Machine-learning estimates, not calculations

Task: estimate the ML-r2SCAN+rVV10 result for the V3Si(110)/Pt2Si3(10-10) interface.
Answer: work of interfacial separation 4.97 J m-2

Task: estimate the ML-r2SCAN+rVV10 result for the NbP(001)/Hf2Si(101) interface.
Answer: work of interfacial separation 4.32 J m-2